These calculated values have been blurred a little, so none is exact.

Property: single-vacancy formation energy; system: Nb migration by the vacancy mechanism in Al (Fm-3m, fcc, on Al's site, paired with a vacancy of Al); approximate DFT-r2SCAN value: about 0.54 eV.
In this work, the single-vacancy formation energy for Cu migration by the vacancy mechanism in Au (Fm-3m, fcc, on Au's site, paired with a vacancy of Au) at the approximate DFT-r2SCAN level is about 0.28 eV.
Our approximate DFT-r2SCAN estimate of the single-vacancy formation energy for migration of the Al_Mo–V_Mo pair in molybdenum is about 3.27 eV.
Question: For migration of the Al_Cu–V_Cu pair in copper, what is the single-vacancy formation energy in approximate DFT-r2SCAN? Answer: 1.18 eV.
Turning to migration of the Cu_Rh–V_Rh pair in elemental rhodium, the approximate DFT-r2SCAN single-vacancy formation energy amounts to 1.80 eV.
The value we adopt for the approximate DFT-r2SCAN single-vacancy formation energy of migration of the Zr_Ni–V_Ni pair in nickel is about 1.68 eV.
